Machine-learning estimates, not calculations

estimated DFT-r2SCAN run on 4H-SiC, scandium diffusing interstitially, +1 charge state finished: migration barrier = 2.48 eV